Estimates, from a fitted model

For each compound: ML-estimated cell parameter a [Å]; ML-estimated formation enthalpy [eV/atom]; ML-estimated volume modulus [gigapascals]; ML-estimated modulus of elasticity [GPa]; ML-estimated highest optical phonon frequency [THz]
Sc2Ge2S7 (P41212, no. 92) = 8.1 -1.20 46.6 64 13.8
Cd0.4Mg0.6O (Fm-3m, no. 225) = 3.79 -2.36 150 210 15.3
Zn5In2Te8 (F-43m, no. 216) = 6.26 -0.52 37.9 50 5.59
Mn3Si0.14P0.86 (I-4, no. 82) = 9.1 -0.42 115 180 13.5
Ti4Fe2N (Fd-3m, no. 227) = 10.7 -0.73 199 240 18.2
GdCoCu4 (F-43m, no. 216) = 6.09 -0.15 115 120 8.30
KBe4P3 (R-3m, no. 166) = 3.70 -0.51 59 100 18.7
Ce0.89La0.11O1.975 (Fm-3m, no. 225) = 5.77 -3.79 196 210 15.6